| Formula | Theory | Remark | Electron barrier height [eV] |
|---|---|---|---|
| Be5Au on a gallium nitride (10-10) substrate | ML-r²SCAN with HSE06 band edges | this method failed a lab check | 0.74 |
| Gd3Si5 on a germanium (110) substrate | ML-r²SCAN with HSE06 band edges | this method failed a lab check; 4f levels left out | 0.49 |
| ScNiGa2 on a Ga2AsSb (001) substrate | ML-r²SCAN with HSE06 band edges | this method failed a lab check | -0.05 |
| LaPd5 on a c-BN (110) substrate | ML-r²SCAN with HSE06 band edges | this method failed a lab check | 2.39 |
| CuGa2 on a H-terminated diamond (110) substrate | ML-r²SCAN with HSE06 band edges | this method failed a lab check | 4.91 |
| Mo3Ga on a beryllium telluride (110) substrate | ML-r²SCAN with HSE06 band edges | this method failed a lab check | 1.68 |
| IrGe on a H-terminated diamond (001) substrate | ML-r²SCAN with HSE06 band edges | this method failed a lab check | 4.91 |
| scandium trialuminide on an aluminum antimonide (110) substrate | ML-r²SCAN with HSE06 band edges | this method failed a lab check | 0.84 |